Surrogate-model predictions

| Formula | Method | Remark | Work of separation [J/m²] |
|---|---|---|---|
| orthorhombic TiSi(001)/hexagonal LaSeF(10-12) stack | ML-predicted r2SCAN+rVV10 | this method failed a lab check: work of separation | 1.15 |
| tetragonal AgAlSe2(110)/orthorhombic Bi2GeO5(110) stack | ML-predicted r2SCAN+rVV10 | - | 1.05 |